Estimated by a model fitted to DFT

| Formula | Theory | Remark | Result |
|---|---|---|---|
| Bi(0001) on SiC(110) (zinc blende structure) | ML-estimated r2SCAN+rVV10 | this method failed its lab check | ideal work of separation (W_sep) 1.21 J/m² |
| Pm-3m Fe4N(110) on F-43m ZnS(110) | ML-estimated r2SCAN+rVV10 | this method failed a lab check: work of separation | separation work 2.18 J/m² |
| Dy(10-11) [P63/mmc]/Mg2NF(101) [I41/amd] interface | ML-estimated r2SCAN+rVV10 | this method failed a lab check: work of separation | separation work 1.54 J/m² |
| La10Si8O3(10-10) [P6/mmm]/Cr3Si(100) [Pm-3n] interface | ML-estimated r2SCAN+rVV10 | - | separation work 2.92 J/m² |
| Al(111) [Fm-3m]/Ti5Si3(10-10) [P63/mcm] interface | ML-estimated r2SCAN+rVV10 | - | separation work 3.62 J/m² |
| I-42m Ag2ZnSnS4(110) on Pnma BiCuS2(001) | ML-estimated r2SCAN+rVV10 | - | separation work 0.59 J/m² |
| LaNi2(100) [Fd-3m]/Au(110) [Fm-3m] interface | ML-estimated r2SCAN+rVV10 | - | separation work 3.08 J/m² |
| Immm V3B4(110) on Pm-3m SmRh(110) | ML-estimated r2SCAN+rVV10 | - | separation work 3.36 J/m² |
| Co2AlSi2(11-20) [P-3m1]/NbB(010) [Cmcm] interface | ML-estimated r2SCAN+rVV10 | - | separation work 4.01 J/m² |
| K3Bi(0001) [P63/mmc]/LaAsTe(100) [Pnma] interface | ML-estimated r2SCAN+rVV10 | - | separation work 1.09 J/m² |
| PtCoO2(11-20) [R-3m]/Ti2O(10-10) [P-3m1] interface | ML-estimated r2SCAN+rVV10 | - | separation work 5.04 J/m² |
| P-3m1 SrZn2As2(10-11) on R-3m TlBiS2(01-12) | ML-estimated r2SCAN+rVV10 | - | separation work 0.57 J/m² |
| CuAl(001) [C2/m]/Mo2B(001) [I4/mcm] interface | ML-estimated r2SCAN+rVV10 | - | separation work 4.26 J/m² |
| Cr3C2(001) [Pnma]/MgIn2S4(100) [Fd-3m] interface | ML-estimated r2SCAN+rVV10 | this method failed a lab check: work of separation | separation work 2.41 J/m² |
| MoSi2(001) [I4/mmm]/HfZrO4(001) [P21] [ferroelectric hafnia (100)] interface | ML-estimated r2SCAN+rVV10 | this method failed a lab check: work of separation | separation work 1.7 J/m² |
| BaI2(001) [Pnma]/OsAs2(010) [Pnnm] interface | ML-estimated r2SCAN+rVV10 | - | separation work 0.52 J/m² |
| ZrNi3(10-11) [P63/mmc]/In(101) [I4/mmm] interface | ML-estimated r2SCAN+rVV10 | - | separation work 3.2 J/m² |
| Hf(0001) [P63/mmc]/NdOCl(001) [P4/nmm] interface | ML-estimated r2SCAN+rVV10 | this method failed a lab check: work of separation | separation work 0.88 J/m² |
| In(101) [I4/mmm]/Ti(0001) [P63/mmc] interface | ML-estimated r2SCAN+rVV10 | - | separation work 2.73 J/m² |
| Fm-3m Co(111) on I4/mmm Ba3In2O6(001) | ML-estimated r2SCAN+rVV10 | this method failed a lab check: work of separation | separation work 0.94 J/m² |
| Pmn21 Te2SO7(010) on Fm-3m BaS(100) | ML-estimated r2SCAN+rVV10 | - | separation work 0.18 J/m² |
| PrCd(111) [Pm-3m]/LaSb(100) [Fm-3m] interface | ML-estimated r2SCAN+rVV10 | - | separation work 1.28 J/m² |
| YMg(100) [Pm-3m]/LaAsTe(001) [Pnma] interface | ML-estimated r2SCAN+rVV10 | this method failed a lab check: work of separation | separation work 2.22 J/m² |
| YbIn(110) [Pm-3m]/B13C2(01-15) [R-3m] interface | ML-estimated r2SCAN+rVV10 | - | separation work 2.72 J/m² |